Approximate values from a learned model for possibly hypothetical materials:

Zn4HfN4 (space group P1) by ML-r2SCAN (remark: without LO-TO splitting) => highest zone-center phonon frequency 747 cm-1
CsAuSiS3 (space group #12) by ML-r2SCAN+rVV10 (remark: without LO-TO splitting) => highest zone-center phonon frequency 589 cm-1
melt-quenched amorphous SiO2-Y2O3-Al2O3-B2O3 (molar ratio 68.4:20.4:6.6:4.6) by ML-r2SCAN+rVV10 (remark: a learned potential made the glass) => density 3.4 g/cm³
CeAl2Se3I (space group #1), temperature: 300 by ML-r2SCAN => mean lattice thermal conductivity with one isotope of each element at 300 K by the Boltzmann equation in r2SCAN 1.4 W/(m K)
Pm2SeSO (space group #14) by ML-r2SCAN+D4 (remark: 4f levels left out) => predicted band gap 2.4 eV
Y3Zr2As2Se3 (space group #148) by ML-r2SCAN+rVV10 => shear modulus 52 GPa
Ti8O21 (space group P-1) by ML-HSE06 => electronic permittivity 4.5
NbTe2 on top of InGaAs2(110) by ML-r2SCAN with HSE06 band edges (remark: this method failed a lab check) => electron barrier 0.1 eV
TiNb3O6 (space group #148), C dopant on an O site (CO), in the growth that favours it most by ML-r2SCAN with HSE06 band edges (remark: further charges may be stable) => formation energy with Fermi level in mid gap 2.6 eV
NaDySe2 (space group #166) by ML-r2SCAN+rVV10 => formation energy -2.0 eV/atom
crystalline TiAlN2/a-Al2O3 interface, with 2 O/nm² at the interface by ML-r2SCAN (remark: a learned potential made the glass; this method failed a lab check) => effective work function 3.8 eV
Li4FeGeO6 (space group #5) by ML-r2SCAN+U => hole mass 3 m_e
Cd2ScNbO6 (space group #14) by ML-r2SCAN => formation energy -2.5 eV/atom
Bi2GaTe2BrCl4 (space group #15) by ML-r2SCAN+rVV10 => hole mass 0.9 m_e
Co2FeGa(100) deposited on La2Si2O7(011) by ML-r2SCAN+rVV10 (remark: this method failed a lab check) => work of separation 1.1 J/m²
ZnMnScSbO6 (space group #146), (0001)-oriented surface by ML-r2SCAN => surface energy 0.8 J/m2
CsLa4GaTe4 (space group #38), (001)-oriented surface by ML-r2SCAN+rVV10 => work function 1.3 eV
amorphous Si69Al20B11 oxide by ML-r2SCAN+rVV10 (remark: a learned potential made the glass) => density 2.3 g/cm³
InGaAs (In content 68.75%)–In0.5Al0.375Ga0.125As heterointerface on a (001) InP substrate by ML-HSE06 + SOC (remark: this method failed a lab check) => hole barrier from the first layer into the second 0.2 eV
SrHo7PdS7F11 (space group #166) by ML-r2SCAN+U and PBEsol+U => electronic permittivity 5.6
tungsten containing dissolved carbon at 650 kelvin by ML-r2SCAN => free energy of segregation to grain boundaries -2.8 eV
SrCa3O4 (space group #221) by ML-r2SCAN => shear modulus 75 GPa
La2Si4PdRuPt16 (space group #8), (001)-oriented surface by ML-r2SCAN => work function 4.7 eV
LaLuTe2Se2 (space group #4) by ML-r2SCAN => formation energy -1.7 eV/atom
monoclinic BiVO4(010) deposited on Rb2S(110), lattice match 2 by ML-r2SCAN+rVV10 with HSE06 band edges => valence offset (film less substrate) -1.6 eV
NaPrTe2 (space group #227), Cl dopant on a Te site (ClTe), in the growth that favours it most by ML-r2SCAN+rVV10 with HSE06 band edges (remark: further charges may be stable) => formation energy with Fermi level in mid gap -0.2 eV
radium sulfide (space group #225) by ML-r2SCAN and r2SCAN+rVV10 => static dielectric constant 14
BiInTe (space group #12), (100)-oriented surface, from the bulk band edges by ML-HSE06 => ionization energy 4.9 eV
Al17O21As3 (space group #8) by ML-HSE06 => predicted band gap 3.2 eV
Zn4Mg3Si3O13 (space group P-43n), temperature: 300 by ML-r2SCAN => mean lattice thermal conductivity with one isotope of each element at 300 K by the Boltzmann equation in r2SCAN 12 W/(m K)
Ca3Ti8ZnFe2NiO23 (space group #5) by ML-r2SCAN+U => bulk modulus 140 GPa
Mg3In2Se6 (space group R3) by ML-HSE06 => electronic permittivity 5.2